According to ML-r2SCAN+rVV10, RbKTe2 (space group Pbam) (300 K) has a lattice contribution to thermal conductivity in the isotopically pure limit of 0.69 W/m-K. According to ML-r2SCAN+U, Cr2SnTeO8 (space group P1) (300 K) has a lattice contribution to thermal conductivity in the isotopically pure limit of 21.4 W/m-K. According to ML-r2SCAN meta-GGA, calcium magnesium pyrophosphate (CaMgP2O7) (space group P21/c) (300 K) has a lattice contribution to thermal conductivity in the isotopically pure limit of 2.43 W/m-K. According to ML-r2SCAN+D4, Tm2BaO2Cl4 (space group P-3m1) (temperature: 300) has a lattice contribution to the thermal conductivity at 300 K (directional average, single isotope per element, r2SCAN + BTE) of 4.3 W/m-K.